ML-r2SCAN with hybrid band edges gives amorphous AlNdO3 on 4H-SiC (remark: a learned potential made the glass; this method failed a lab check; 4f levels left out) a conduction band discontinuity (barrier for electrons) of 0.71 eV. ML-r2SCAN with hybrid band edges predicts that the amorphous Be2Ga2O5/GaSb heterojunction (remark: a learned potential made the glass; this method failed a lab check) has a conduction band discontinuity (barrier for electrons) of 1.27 eV. ML-r2SCAN with hybrid band edges gives amorphous Lu2Hf2O7 on GaN (remark: a learned potential made the glass; this method failed a lab check) a conduction band discontinuity (barrier for electrons) of 1.71 eV. ML-r2SCAN with hybrid band edges predicts that amorphous Ti0.8La0.2O1.9 on monolayer MoTe2 (remark: a learned potential made the glass; this method failed a lab check) has a conduction band discontinuity (barrier for electrons) of 0.51 eV. ML-r2SCAN with hybrid band edges gives the amorphous Al0.9Zr0.1O1.55/4H-SiC heterojunction (remark: a learned potential made the glass; this method failed a lab check) a conduction band discontinuity (barrier for electrons) of 1.16 eV. ML-r2SCAN with hybrid band edges gives the amorphous Zr0.6Sn0.4O2/4H-SiC heterojunction (remark: a learned potential made the glass; this method failed a lab check) a conduction band discontinuity (barrier for electrons) of -0.54 eV. ML-r2SCAN with hybrid band edges gives amorphous Ge0.6Zr0.4O2 on monolayer MoS2 (remark: a learned potential made the glass; this method failed a lab check) a conduction band discontinuity (barrier for electrons) of 1.35 eV. ML-r2SCAN with hybrid band edges predicts that amorphous LaYO3 on Ge (remark: a learned potential made the glass; this method failed a lab check) has a conduction band discontinuity (barrier for electrons) of 2.65 eV. ML-r2SCAN with hybrid band edges gives the amorphous BAlO3/GaN heterojunction (remark: a learned potential made the glass; this method failed a lab check) a conduction band discontinuity (barrier for electrons) of 3.82 eV. ML-r2SCAN with hybrid band edges gives amorphous Ti0.6Tb0.4O1.8 on monolayer WS2 (remark: a learned potential made the glass; this method failed a lab check; 4f levels left out) a conduction band discontinuity (barrier for electrons) of 1.24 eV. ML-r2SCAN with hybrid band edges gives amorphous SrO on 4H-SiC (remark: a learned potential made the glass; this method failed a lab check) a conduction band discontinuity (barrier for electrons) of -0.78 eV. ML-r2SCAN with hybrid band edges predicts that amorphous La0.8Ta0.2O1.7 on GaAs (remark: a learned potential made the glass; this method failed a lab check) has a conduction band discontinuity (barrier for electrons) of 2.07 eV.